Estimated by a model fitted to DFT

Task: estimate the surrogate HSE06 hybrid DFT result for a defect pair of sodium in an interstitial position and hydrogen in an interstitial position in quartz (SiO₂) (space group P3₂21, #154).
Answer: association energy for neutral pair from neutral constituents (positive = bound) 4.47 eV

Q: What does estimated HSE06 hybrid DFT give for Cl on O's site next to Nb on Ga's site in β-Ga2O3 (space group C2/m)?
A: The association energy for neutral pair from neutral constituents (positive = bound) is -0.03 eV.

Task: estimate the ML-predicted HSE06 hybrid DFT result for a defect pair of fluorine in an interstitial position and an yttrium-on-gallium substitution in wurtzite GaN (space group P6₃mc, #186).
Answer: association energy for (Y(Ga)–Fᵢ)¹⁺ from Y(Ga)⁰ + Fᵢ¹⁺ (positive = bound) 0.55 eV

Task: estimate the ML-estimated HSE06 hybrid DFT result for a defect pair of a fluorine-on-oxygen substitution and a beryllium-on-hafnium substitution in monoclinic HfO₂.
Answer: association energy for (Be(Hf)–F(O))²⁺ from Be(Hf)¹⁺ + F(O)¹⁺ (positive = bound) 0.37 eV

Task: estimate the ML-predicted HSE06 hybrid DFT result for a defect pair of hydrogen in an interstitial position and a gallium-on-yttrium substitution in cubic Y₂O₃ (space group Ia3̄, #206).
Answer: association energy for (Ga(Y)–Hᵢ)¹⁺ from Ga(Y)⁰ + Hᵢ¹⁺ (positive = bound) 0.58 eV

Task: estimate the ML-HSE06 hybrid DFT result for a defect pair of a calcium-on-molybdenum substitution and a boron-on-molybdenum substitution in 2H-MoS₂.
Answer: association energy for neutral pair from neutral constituents (positive = bound) 1.62 eV

Task: estimate the ML-HSE06 hybrid DFT result for a defect pair of a titanium-on-indium substitution and a bromine-on-oxygen substitution in bixbyite In₂O₃ (space group Ia3̄, #206).
Answer: association energy for neutral pair from neutral constituents (positive = bound) -0.3 eV

Q: What does estimated HSE06 hybrid DFT give for a defect pair of antisite nitrogen on the aluminum sublattice and a boron-on-aluminum substitution in 2H-AlN?
A: The association energy for neutral pair from neutral constituents (positive = bound) is 0.87 eV.

Q: What does ML-estimated HSE06 hybrid DFT give for N on O's site next to interstitial C in theta-Al2O3 (space group C2/m)?
A: The association energy for n-type limit, EF = Ec (positive = bound) is -0.83 eV.

Q: What does ML-estimated HSE06 hybrid DFT give for a defect pair of a strontium-on-indium substitution and a lanthanum-on-zinc substitution in ZnGaInO₄ (space group P2/m, #10) (an ordered alloy)?
A: The association energy for neutral pair from neutral constituents (positive = bound) is 2.87 eV.

Task: estimate the ML-predicted HSE06 hybrid DFT result for P on Ge's site next to interstitial Be in alpha-quartz GeO2 (space group P3121).
Answer: association energy for (P(Ge)–Beᵢ)¹⁺ from P(Ge)¹⁺ + Beᵢ⁰ (positive = bound) 1.59 eV

Q: What does ML-estimated HSE06 hybrid DFT give for P on Se's site next to Y on Zn's site in zinc-blende ZnSe (space group F-43m)?
A: The association energy for (P(Se)–Y(Zn))⁰ from P(Se)¹⁻ + Y(Zn)¹⁺ (positive = bound) is 0.63 eV.

Q: What does ML-HSE06 hybrid DFT give for a defect pair of vanadium in an interstitial position and a carbon-on-titanium substitution in anatase TiO₂?
A: The association energy for (C(Ti)–vanadiumᵢ)¹⁻ from C(Ti)⁰ + vanadiumᵢ⁰ + e⁻ (positive = bound) is 1.36 eV.

Q: What does estimated HSE06 hybrid DFT give for a defect pair of fluorine in an interstitial position and cobalt in an interstitial position in diamond cubic Si?
A: The association energy for (Coᵢ–Fᵢ)²⁺ from Coᵢ¹⁺ + Fᵢ¹⁺ (positive = bound) is -0.14 eV.

Task: estimate the surrogate HSE06 hybrid DFT result for Mn on Zr's site next to Sr on Zr's site in monoclinic ZrO2 (space group P21/c).
Answer: association energy for (Mn(Zr)–Sr(Zr))²⁻ from Mn(Zr)⁰ + Sr(Zr)²⁻ (positive = bound) 0.41 eV

Q: What does ML-estimated HSE06 hybrid DFT give for a defect pair of lithium in an interstitial position and a fluorine-on-oxygen substitution in B1 MgO?
A: The association energy for EF = Ev + Eg/2 (positive = bound) is -0.48 eV.

Q: What does ML-predicted HSE06 hybrid DFT give for a defect pair of hydrogen in an interstitial position and a substitutional antimony atom in diamond (C)?
A: The association energy for EF = Ev + Eg/2 (positive = bound) is -0.12 eV.

Task: estimate the estimated HSE06 hybrid DFT result for a vacancy of In next to a vacancy of In in CuAu-I ordered InGaAs2 (space group P-4m2) (an ordered alloy).
Answer: association energy for (V(In)–V(In))¹⁻ from V(In)¹⁻ + V(In)⁰ (positive = bound) 1.06 eV

Task: estimate the estimated HSE06 hybrid DFT result for Sn on Zn's site next to interstitial F in ZnTe (space group F-43m).
Answer: association energy for n-type limit, EF = Ec (positive = bound) 0.19 eV

Task: estimate the ML-predicted HSE06 hybrid DFT result for a defect pair of an antimony-on-boron substitution and a lutetium-on-boron substitution in c-BN.
Answer: association energy for (Lu(B)–Sb(B))¹⁻ from Lu(B)⁰ + Sb(B)¹⁻ (positive = bound) 0.75 eV

Q: What does surrogate HSE06 hybrid DFT give for a defect pair of a carbon-site vacancy and a phosphorus-on-carbon substitution in 4H-SiC?
A: The association energy for (P(C)–V(C))⁰ from P(C)¹⁺ + V(C)¹⁻ (positive = bound) is 1.39 eV.

Task: estimate the ML-HSE06 hybrid DFT result for a defect pair of a phosphorus-on-oxygen substitution and a manganese-on-zirconium substitution in ZrHfO₄ (space group Pc, #7) (an ordered alloy).
Answer: association energy for (Mn(Zr)–P(O))²⁻ from Mn(Zr)¹⁻ + P(O)¹⁻ (positive = bound) 0.85 eV

Task: estimate the ML-predicted HSE06 hybrid DFT result for a defect pair of carbon in an interstitial position and carbon in an interstitial position in β-Si₃N₄.
Answer: association energy for (Cᵢ–Cᵢ)²⁺ from Cᵢ¹⁺ + Cᵢ¹⁺ (positive = bound) 1.87 eV

Task: estimate the estimated HSE06 hybrid DFT result for a defect pair of a tin-on-gallium substitution and a silver-on-gallium substitution in zinc-blende GaP.
Answer: association energy for (Ag(Ga)–Sn(Ga))¹⁻ from Ag(Ga)²⁻ + Sn(Ga)¹⁺ (positive = bound) 0.65 eV

Task: estimate the surrogate HSE06 hybrid DFT result for a defect pair of an yttrium-on-lanthanum substitution and a carbon-on-oxygen substitution in hexagonal La₂O₃ (space group P3̄m1, #164).
Answer: association energy for (C(O)–Y(La))⁴⁺ from C(O)⁴⁺ + Y(La)⁰ (positive = bound) 0.55 eV

Q: What does ML-HSE06 hybrid DFT give for As on Ge's site next to Ga on Ge's site in zinc-blende SiGe (space group F-43m) (an ordered alloy)?
A: The association energy for (As(Ge)–Ga(Ge))⁰ from As(Ge)¹⁺ + Ga(Ge)¹⁻ (positive = bound) is 0.34 eV.

Q: What does surrogate HSE06 hybrid DFT give for a defect pair of chromium in an interstitial position and a carbon-on-antimony substitution in zinc-blende GaSb?
A: The association energy for neutral pair from neutral constituents (positive = bound) is 0.99 eV.